{"compound": "amorphous Al₃₂.₉La₁₁O₃₇.₁N₁₉.₁", "method": "ML-r²SCAN", "remark": "a learned potential made the glass", "estimated band gap E_g including band-tail states [eV]": 2.8}
{"compound": "CuHgAlSe3", "space_group": "C2221", "system": "interstitial H", "method": "an ML model of the study of a defect (r2SCAN+rVV10, against HSE06's band edges)", "remark": "further charges may be stable", "ΔH_f of the defect at E_F = E_VBM + E_g/2 in its most favorable growth limit [eV]": 1.4}
{"compound": "Rh host with O solute at T = 600 K", "method": "ML-r²SCAN", "Gibbs energy of GB segregation [eV]": -1.2}
{"compound": "Cr₃Y electrode on amorphous SiO₂", "method": "ML-r²SCAN", "remark": "a learned potential made the glass; this method failed a lab check", "eWF [eV]": 3.3}
{"compound": "Pd₃Hf₄Se", "space_group": "#229", "method": "ML-r²SCAN", "estimated VBM–CBM gap [eV]": 0.0}
{"compound": "BeSiSbAs", "space_group": "#160", "method": "ML-HSE06", "estimated VBM–CBM gap [eV]": 0.7}
{"compound": "MnCa₂Sb₂Te₆", "space_group": "#11", "method": "ML-r2SCAN+rVV10", "estimated VBM–CBM gap [eV]": 0.9}
{"compound": "PuNiPb₂O₈", "space_group": "#65", "method": "ML-r2SCAN+U and HSE06", "optical dielectric constant": 5.5}
{"compound": "Hg₇PbRb₁₆F₃₂", "space_group": "#123", "method": "ML-r²SCAN", "effective mass of holes [mₑ]": 1.6}
{"compound": "amorphous Co-P (27 at.% P, balance Co)", "method": "ML-r²SCAN", "remark": "a learned potential made the glass", "formation energy [eV atom⁻¹]": -0.2}
{"compound": "bilayer of LiSbF₂O₂", "method": "ML-r2SCAN+rVV10", "remark": "this method failed a lab check", "separation energy per unit area [J m⁻²]": 0.41}
{"compound": "C₂₀H₂₆Cl₆N₆O₄Pu", "space_group": "#2", "method": "ML-r2SCAN+rVV10", "effective mass of holes [mₑ]": 11}
{"compound": "Ti₂As", "space_group": "#62", "method": "ML-r²SCAN", "incompressibility [GPa]": 146}
{"compound": "MnCd₆O₈", "space_group": "#225", "method": "ML-r2SCAN+U", "incompressibility [GPa]": 138}
{"compound": "PdSb₂ contact on ZnTe(110)", "method": "ML-r2SCAN with HSE06 band edges", "remark": "this method failed a lab check", "electron Schottky barrier [eV]": 1.4}
{"compound": "TlZr₃Ca₂Si₂F₁₁", "space_group": "#1", "method": "ML-r²SCAN", "optical dielectric constant": 5.3}
{"compound": "GaAs/Al0.1875Ga0.8125As on AlP0.75Sb0.25(001)", "method": "ML-HSE06+SOC", "remark": "this method failed a lab check", "VBO (first layer relative to the second layer) [eV]": 0.1}
{"compound": "InSc₄Sr₂Sb₂O₃", "space_group": "#8", "method": "ML-r²SCAN", "estimated VBM–CBM gap [eV]": 0.0}
{"compound": "Ti-terminated Ti₂SnC(0001) (211 MAX structure)/Sr(111) interface", "method": "ML-r2SCAN+rVV10", "remark": "this method failed a lab check", "interface separation energy [J m⁻²]": 2.0}
{"compound": "V₂O₅(001) grown on ZrSe₂(0001)", "method": "ML-r2SCAN+rVV10 with HSE06 band edges", "VBO (film relative to the substrate) [eV]": -2.6}
{"compound": "GaK₂PO₄", "space_group": "#12", "method": "ML-r²SCAN", "optical dielectric constant": 2.7}
{"compound": "SrCaLa2Rh", "space_group": "P4/mmm", "method": "ML-r²SCAN", "formation energy from the elements [eV atom⁻¹]": -0.3}
{"compound": "Ni₃N(101̄1)/Zr(101̄0)", "method": "ML-r2SCAN+rVV10", "remark": "this method failed a lab check", "work of separation per unit area [J m⁻²]": 5.1}
{"compound": "amorphous Nd₀.₆Sc₀.₄O₁.₅/4H-SiC insulator-semiconductor interface", "method": "ML-r2SCAN with hybrid band edges", "remark": "a learned potential made the glass; this method failed a lab check; 4f levels left out", "conduction band discontinuity (barrier for electrons) [eV]": 0.1}
{"compound": "FeBiY₂O₇", "space_group": "#74", "system": "(1 1 0) surface plane, from the bulk band edges", "method": "ML-r2SCAN+U", "E_vac − E_VBM [eV]": 5.9}
{"compound": "PbZr0.25Ge0.75O3/NaTa0.25Sb0.75O3 on PbZr0.25Sn0.75O3(001)", "method": "an ML model of a dielectric-dependent hybrid+SOC", "remark": "this method failed a lab check", "VBO (first layer relative to the second layer) [eV]": 1.1}
{"compound": "Pb₃Li₁₄Rb₂O₁₄", "space_group": "#71", "system": "substitutional La impurity at the Pb site (La(Pb)), growth conditions giving the lowest defect formation energy", "method": "ML-r2SCAN with HSE06 band edges", "remark": "further charges may be stable", "defect formation enthalpy with the Fermi energy at midgap [eV]": 1.5}
{"compound": "ML α-In₂Se₃ (octahedral In down) on a W(110) electrode", "method": "ML-r2SCAN+rVV10 with HSE06 band edges", "remark": "this method failed a lab check", "electron Schottky barrier [eV]": 0.2}
{"compound": "Ga₃Li₅Se₈", "space_group": "#166", "system": "(0001) surface plane", "method": "ML-r2SCAN+rVV10", "surface formation energy [J m⁻²]": 0.4}
{"compound": "film of MoN(112̄0) on Y₂Si₂O₇(010)", "method": "ML-r2SCAN+rVV10 with HSE06 band edges", "remark": "this method failed a lab check", "electron Schottky barrier [eV]": 2.3}
{"compound": "C₁₄H₁₀CoN₆O₄", "space_group": "#9", "method": "ML-HSE06", "estimated VBM–CBM gap [eV]": 3.5}
{"compound": "Co₃Ti₈La₃Si₁₇Ge₂", "space_group": "#8", "method": "ML-r2SCAN+rVV10", "ω_p [eV]": 2.3}